Estimates from a network trained on simulations for possibly hypothetical materials

We ran ML-r2SCAN+rVV10 on Rb6S25Ta4 (#15) and found that its estimated energy gap is 2.0 eV.
We ran ML-DFT-r2SCAN on Al16Ba7O32Sr (#1) and found that its estimated energy gap is 4.4 eV.
When Nb6Ni4S5 (#12) is calculated with ML-DFT (LDA), the estimated energy gap is 0.0 eV.
We ran ML-DFT-r2SCAN on YNi3 (P-4m2) and found that its estimated energy gap is 0.0 eV.
When ThHf3Zr4TeS23 (Pm) is calculated with ML-r2SCAN+rVV10, the estimated energy gap is 0.4 eV.
We ran ML-DFT-r2SCAN on Hf6GaSi2 (Immm) and found that its estimated energy gap is 0.0 eV.
We ran ML-r2SCAN+rVV10 on Ag2MgSe4Sn (#19) and found that its estimated energy gap is 0.8 eV.
We ran ML-r2SCAN+U on Cs3WF7 (P4/mbm) and found that its estimated energy gap is 2.4 eV.